Machine-learning estimates, not calculations

Crystal & Space group & System & Functional & Remark & Result \\
\hline
bixbyite In2O3 & - & substitutional P on the In site directly beside the N interstitial & ML-predicted HSE06 & - & binding energy (attraction positive) for P_In(+2) + N_i(+1) → P_In–N_i(+3) 0.54 eV \\
Cu2O & Pn-3m & interstitial Ti [+1], cuprite & ML-r2SCAN & - & kinetic barrier to long-range diffusion 0.92 eV \\
4H-SiC & - & Co_C–V_C pair [+1] & ML-predicted r2SCAN & - & diffusion barrier 4.93 eV \\
baddeleyite-type HfO2 & - & Mn on Hf's site next to a vacancy of O & ML-predicted HSE06 & shallow levels aren't counted & transition level below conduction band (0/-1) 1.56 eV \\
W & Im-3m & Ge_W bound to a nearest-neighbour W vacancy, bcc & surrogate r2SCAN & - & kinetic barrier to long-range diffusion 2.2 eV \\
cubic BN & - & Cr(i) with charge +1 & surrogate HSE06 & - & migration enthalpy 1.98 eV \\
wurtzite AlN & - & vacancy on the Al sublattice next to Se occupying one N site & estimated HSE06 & shallow levels aren't counted & 0/-1 level, VBM-referenced 2.59 eV \\
α-quartz SiO2 & - & Hf replacing a Si atom paired with substitutional Li on the Si sublattice & ML-estimated HSE06 & - & binding energy (positive if they attract) (Hf_Si(0) + Li_Si(-3) → Hf_Si–Li_Si(-3)) 0.42 eV \\